ML estimates for real and hypothetical materials:

## Li2BaSnSeS3 (Cm, #8)
ML-r2SCAN results
hole density of states mass: 1.08 m_e

## LiMn(CO3)2 (P-1, #2)
ML-r²SCAN+U results
hole density of states mass: 8.7 m_e

## CsAsF6 (R-3, #148)
ML-r2SCAN results
hole density of states mass: 36.6 m_e

## RbKPtP2 (Cmcm, #63)
ML-r²SCAN+rVV10 results
hole density of states mass: 1.40 m_e

## C9H15N5O3 (R3, #146)
ML-r²SCAN+rVV10 results
hole density of states mass: 11.6 m_e

## CsNpPuO6 (Imma, #74)
ML-r2SCAN results
hole density of states mass: 5.0 m_e

## K4CdZnGe2 (C2/m, #12)
ML-r2SCAN results
hole density of states mass: 1.60 m_e

## BaWSeO5F2 (P21/c, #14)
ML-r2SCAN results
hole density of states mass: 5.1 m_e

## KYTeSe3 (Cmcm, #63)
ML-r²SCAN+rVV10 results
hole density of states mass: 1.79 m_e

## LiZrPtIn (F-43m, #216)
ML-r²SCAN+rVV10 results
hole density of states mass: 4.0 m_e

## CuCa14ZnO16 (P4/mmm, #123)
ML-r2SCAN results
hole density of states mass: 6.6 m_e

## Ag3AsS3 (R3c)
ML-r2SCAN results
hole density of states mass: 0.60 m_e

## Cs2Li2HfPo4 (C222, #21)
ML-r²SCAN+rVV10 results
hole density of states mass: 0.82 m_e

## K2CoPt2Se4 (Fmmm, #69)
ML-r²SCAN+rVV10 results
hole density of states mass: 2.90 m_e

## KZnBr3 (Cmcm)
ML-r2SCAN results
hole density of states mass: 3.71 m_e

## RbBCr2O8 (C2/m, #12)
ML-r²SCAN+U results
hole density of states mass: 6.4 m_e

## Li5ScF8 (I-4)
ML-r2SCAN results
hole density of states mass: 20.6 m_e

## Mn2Zn4P6O15 (Pnma, #62)
ML-r²SCAN+U results
hole density of states mass: 5.8 m_e

## In2CrO5 (Pnma, #62)
ML-r²SCAN+U results
hole density of states mass: 5.0 m_e

## Si20S2F14 (C2/m, #12)
ML-r²SCAN+rVV10 results
hole density of states mass: 2.14 m_e

## K2PS2Cl9 (Cc, #9)
ML-r²SCAN+rVV10 results
hole density of states mass: 8.4 m_e

## LiScCl4 (P2/m, #10)
ML-r²SCAN+rVV10 results
hole density of states mass: 3.75 m_e

## BiOF (P42/m, #84)
ML-r²SCAN+U results
hole density of states mass: 5.3 m_e

## Lu2BeCd3Bi2O12 (P321, #150)
ML-r2SCAN results
hole density of states mass: 10.5 m_e